Estimates, from a fitted model

# ML-estimated high-frequency dielectric constant; ML-estimated highest phonon frequency ω_max [cm⁻¹]
Sr0.4Ba0.6O (Fm-3m) 3.68 266
PbP2S6 6.3 608
Rh2Tb10Ba3S21 7.1 370
SrNiTeSe 10.6 235
BePr2O4 (Pnma) 4.26 799
Co0.03C0.97 6.0 1561
SnCl4 2.90 402
FeI 5.8 234